Source of all values: a machine-learned model estimating the named method's output, not calculations or measurements. Some random noise has been added.

Note that the ML-hybrid DFT (HSE06) attachment energy (one extra neutral interstitial joining a neutral cluster, positive if bound) for the Mo_i defect added to a complex of one vacancy and one Be on adjoining lattice sites in Si is about 3.36 eV.
If you need the relaxed separation work for Ni (111) deposited over 0.39 ML of S on TaN (001) (rock salt type) (remark: not checked against measurements), ML-DFT (r2SCAN) gives 1.4 J/m².
Our ML-hybrid DFT (HSE06) estimate of the interstitial binding energy (relative to the existing neutral cluster and a distant neutral interstitial, positive if bound) for Co at an interstitial site added to a dopant-vacancy complex of composition Se3V in elemental silicon-I is 1.81 eV.
Going by ML-hybrid DFT (HSE06), the overall cluster binding energy (all species neutral, positive when more stable than the fully separated parts) for a vacancy decorated with three Si and one In on adjacent substitutional sites in α-germanium should be 1.4 eV.
Turning to ZrGe$_{2}$ on SiGe (110) with a single S interstitial at the interface (remark: an idealized interface), the ML-DFT (r2SCAN) solute segregation energy (energy with the dopant at its preferred interface site less that with it in the semiconductor) amounts to -2.52 eV.
System: a single Na atom replacing Mo in the first coordination shell of the Te-on-S substitution in monolayer MoS$_{2}$ (remark: all defects neutral); functional: ML-hybrid DFT (HSE06); defect-pair binding energy: about 0.6 eV.
In this work, the neutral-pair binding energy (positive when the pair is more stable than its separate neutral parts) for the 1NN complex of the Ti adatom with one Ni atom adsorbed on the sheet in monolayer MoSe$_{2}$ at the ML-hybrid DFT (HSE06) level is 1.8 eV.
Modelling Be on Ge's site next to La on Ge's site in diamond-cubic Ge (Fd-3m) with ML-hybrid DFT (HSE06), one finds that the binding energy (positive if they attract) (between neutral defects) is 1.3 eV.
What does ML-DFT (r2SCAN) give for the segregation energy (dopant energy at the best interface site minus that inside the semiconductor) of Pd at an interstitial site located at the Si (001)/ZrGe$_{2}$ (C49) boundary (remark: an idealized interface)? about -1.2 eV.
Estimated impurity-modified work of separation for the Ni (111)/ZrO$_{2}$ (001) (tetragonal zirconia type) junction incorporating Cl at a coverage of 0.13 ML (remark: not checked against measurements) (ML-DFT (r2SCAN)): about 0.4 J/m².
For the selenium–fluorine complex (Se_Si–F_i) in Si-I, we find the ML-hybrid DFT (HSE06) binding energy Eb (neutral pair from neutral constituents, energy cost of separating the pair) to be about 1.6 eV.
Next is an interstitial Li atom at the CaSi (CrB type)/Ge (001) interface (remark: an idealized interface), where ML-DFT (r2SCAN) puts the interface segregation energy (lowest-energy interface site minus semiconductor bulk site) at -0.63 eV.
Based on ML-hybrid DFT (HSE06), the pair binding energy for neutral pair from neutral constituents (positive = bound) for a bromine atom occupying an antimony lattice site adjacent to a nitrogen atom occupying an antimony lattice site (BrSb–NSb) in zinc-blende gallium antimonide is estimated at 0.7 eV.
